Surrogate-model predictions

Crystal; Theory; Remark; Interfacial work of separation [J/m2]
cubic ScAs(100)/spinel MgIn2S4(100); estimated r2SCAN+rVV10; this method failed a lab check: work of separation; 0.6
tetragonal Mo5Ge3(101)/hexagonal WN(0001); estimated r2SCAN+rVV10; -; 5.54
I41/a CaWO4(101) on I4/mmm Sr2ZnN2(110); estimated r2SCAN+rVV10; -; 1.23
orthorhombic CaAg(001)/cubic CsPbF3(110); estimated r2SCAN+rVV10; this method failed a lab check: work of separation; 1.1
rock-salt InTe(111)/cubic ScPt3(110); estimated r2SCAN+rVV10; -; 2.66
cubic LaSb(100)/cubic ErAuSn(110); estimated r2SCAN+rVV10; this method failed a lab check: work of separation; 1.55
I-42d AgGaS2(101) on Pbca PdSe2(001); estimated r2SCAN+rVV10; -; 0.4
hexagonal LiPd(10-10)/hexagonal Ni3N(10-11); estimated r2SCAN+rVV10; -; 3.58